| Formula | Symmetry | System | Method | Remark | Result |
|---|---|---|---|---|---|
| Si–In0.125Al0.0625Ga0.8125As heterointerface grown on GaAs(001) | - | - | ML-HSE06+SOC | this method failed a lab check | valence band lineup (first layer measured from the second layer) -0.12 eV |
| Zn4MgS5 | I-4m2 | (100) face, from the bulk band edges | ML-HSE06 | - | valence band maximum below the vacuum level 6.83 eV |
| OsTc in contact with a-Al2O3 | - | - | ML-r2SCAN | a learned potential made the glass | work of separation with slabs frozen at the interface geometry 2.01 J m-2 |
| Rb4La3YS8 | R-3m | - | ML-r²SCAN+rVV10 | - | predicted electronic band gap 2.79 eV |